Estimates for ideal, clean interfaces

At the ML-estimated r2SCAN+rVV10 level, cubic ScRh₃(100) deposited on cubic ErMg(110) shows a work of separation of 4.2 J/m². At the ML-estimated r2SCAN+rVV10 level, tetragonal Hf₂Si(001) deposited on monoclinic Ag₂SiS₃(001) (remark: this method failed a lab check: work of separation) shows a work of separation of 2.7 J/m².